Estimated by a model fitted to DFT

1. La2O2S(01-11) (P-3m1)/Si(110) (Fd-3m): surrogate r2SCAN+rVV10 ideal work of separation (W_sep) 1.51 J/m^2
2. Zr3Te(100) (I-4)/CaHBr(001) (P4/nmm): surrogate r2SCAN+rVV10 (remark: this method failed a lab check: work of separation) ideal work of separation (W_sep) 0.49 J/m^2
3. F-43m LiAlSi(110) on Fm-3m Rb2Te(110): surrogate r2SCAN+rVV10 ideal work of separation (W_sep) 0.49 J/m^2
4. TaRu(111) (P4/mmm)/NbIr(101) (P4/mmm): surrogate r2SCAN+rVV10 ideal work of separation (W_sep) 4.48 J/m^2
5. Al(111) (Fm-3m)/Rb2P3(111) (Fmmm): surrogate r2SCAN+rVV10 (remark: this method failed a lab check: work of separation) ideal work of separation (W_sep) 0.59 J/m^2
6. FeCo(110) (Pm-3m)/PdSe2(001) (Pbca): surrogate r2SCAN+rVV10 (remark: this method failed a lab check: work of separation) ideal work of separation (W_sep) 1.8 J/m^2
7. P6/mmm HfB2(0001) on R-3 La4Ti3O12(01-12): surrogate r2SCAN+rVV10 (remark: this method failed a lab check: work of separation) ideal work of separation (W_sep) 1.75 J/m^2
8. Pm-3m Ba3SnO(100) on Cmcm Pd3Te2(010): surrogate r2SCAN+rVV10 ideal work of separation (W_sep) 1.77 J/m^2
9. LiPb(11-20) (R-3m)/Ti2O(0001) (P-3m1): surrogate r2SCAN+rVV10 ideal work of separation (W_sep) 2.16 J/m^2
10. Hf3Ge2(111) (P4/mbm)/Cd(0001) (P63/mmc): surrogate r2SCAN+rVV10 ideal work of separation (W_sep) 2.08 J/m^2
11. SrAg5(0001) (P6/mmm)/CoAl(110) (Pm-3m): surrogate r2SCAN+rVV10 ideal work of separation (W_sep) 2.39 J/m^2
12. TiN(001) on top of Sr-terminated SrZrO3(010): surrogate r2SCAN+rVV10 (remark: this method failed a lab check: a work of adhesion's change between two substrates) separation work 1.1 J/m^2
13. P63/mcm Zr5Ge3(0001) on Fm-3m Pd(110): surrogate r2SCAN+rVV10 ideal work of separation (W_sep) 5.19 J/m^2
14. Mo3B2(201) (P4/mbm)/NdSe(100) (Fm-3m): surrogate r2SCAN+rVV10 ideal work of separation (W_sep) 2.17 J/m^2
15. CoSn(0001) (P6/mmm)/Al2O3(01-12) (R-3c): surrogate r2SCAN+rVV10 (remark: this method failed a lab check: work of separation) ideal work of separation (W_sep) 1.48 J/m^2
16. IrO2(101) (P42/mnm)/Mo(110) (Im-3m): surrogate r2SCAN+rVV10 ideal work of separation (W_sep) 4.96 J/m^2
17. Pm-3m LaZn(110) on Fm-3m SrS(100): surrogate r2SCAN+rVV10 (remark: this method failed a lab check: work of separation) ideal work of separation (W_sep) 0.83 J/m^2
18. Fe(110) on top of RhSi(001): surrogate r2SCAN+rVV10 (remark: this method has passed no lab check, and failed one on pairs that react) separation work 3.73 J/m^2
19. HoHg(111) (Pm-3m)/YPtSb(110) (F-43m): surrogate r2SCAN+rVV10 (remark: this method failed a lab check: work of separation) ideal work of separation (W_sep) 2.18 J/m^2
20. YbIn(100) (Pm-3m)/TiTc(111) (Pm-3m): surrogate r2SCAN+rVV10 ideal work of separation (W_sep) 3.34 J/m^2
21. Ba2NF(0001) (R-3m)/AlAs(111)A (F-43m): surrogate r2SCAN+rVV10 ideal work of separation (W_sep) 1.27 J/m^2
22. Co(111) (Fm-3m)/SrZnO2(100) (Pnma): surrogate r2SCAN+rVV10 (remark: this method failed a lab check: work of separation) ideal work of separation (W_sep) 1.57 J/m^2
23. Cu(100) (Fm-3m)/Pd3Sn(100) (Pm-3m): surrogate r2SCAN+rVV10 ideal work of separation (W_sep) 3.63 J/m^2
24. Pt(110) (Fm-3m)/SrIn2O4(100) (Pnma): surrogate r2SCAN+rVV10 (remark: this method failed a lab check: work of separation) ideal work of separation (W_sep) 2.15 J/m^2